Approximate values from a learned model (not calculations)

Q: What does ML-r²SCAN give for Sc₃Pt₂B [P4/mmm]?
A: The bulk modulus is 138 GPa.

Q: What does ML-r²SCAN give for Ca₄MgO₅ [I4/m] (remark: without LO-TO splitting)?
A: The top optical phonon is 486 cm⁻¹.